a-SiO2/(Dy,Te)Ox/a-HfO2 (Dy:Te = 50:50 in the interlayer) was studied in ML-r2SCAN meta-GGA (remark: a learned potential made the glass; this method failed a lab check; the HfO2 is largely crystalline), where its Vt shift equals -0.48 V.